Estimates, from a fitted model

# ML-estimated electrical resistivity [μΩ-cm]; ML-estimated compression modulus [GPa]; ML-estimated volume per atom [Å³]; ML-estimated thermal conductivity k [W/mK]
HfP: 52, 157, 17.66, 23
Sr0.2Ca0.8IrO3: 259, 180, 11.65, 2.8
Pm-3m Re0.73W0.27O3: 17.7, 191, 13.50, 51
Re2O: 41.5, 340, 12.32, 29
Hf2CoC: 55, 176, 14.75, 20
Ho2Pd3Ge5: 84, 119, 17.91, 10
HoZnCuPt2: 25.8, 140, 16.64, 30
Dy2YO2: 68, 92, 18.70, 11
Al2Mo3N: 174, 235, 13.08, 6.7
La3Ir4Ge4: 189, 145, 20.4, 5.2
I4/mmm LaPt2Sb2: 59, 109, 22.2, 14
Y2Tc3Ge4: 183, 138, 17.60, 3.7
LaGe2Si4Pd: 52, 101, 18.68, 17
CoBiAsO: 95, 85, 17.71, 11
CeAl1.55Ge0.45: 106, 75, 22.9, 6.5
YIPb: 84, 27.3, 33.4, 9
CsSb2Ru2: 126, 38.4, 27.2, 7.6
I4/mmm NaRu2As2: 80, 68, 17.73, 12
Ho2NiIn4Si2: 41.1, 84, 20.7, 19
La2AlO3: 99, 119, 16.07, 7.2
I4/mmm ErTa2B2C: 45.9, 212, 12.66, 24
R-3m NdAl4As2Au: 78, 87, 20.4, 12
I4/mmm LaB2RuRh2: 61, 193, 13.91, 16
Mo4N5: 114, 317, 10.22, 17
Cr2CS: 132, 171, 11.03, 7.7
Cr2Ga2O: 131, 109, 13.23, 5.6
AlGe: 42.8, 69, 20.3, 10
Pnma LiYb2InSi2: 110, 63, 21.2, 1.8
ZrPt2: 64, 199, 17.01, 14
Eu21Mg4Bi18: 269, 38.4, 34.5, 1.3
Ca2Be3Cu9As7: 80, 86, 15.24, 9
LaFe2Sn2: 171, 78, 21.2, 6.7